amorphous Co67B30Zr3 by ML-r2SCAN meta-GGA (remark: a learned potential made the glass) -> formation energy E_f 0.0 eV atom⁻¹